Surrogate-model predictions

With ML-predicted HSE06, we obtain for Sb on Y's site next to a vacancy of Y in cubic Y2O3 (Ia-3) a E_B (neutral) of 4.24 eV.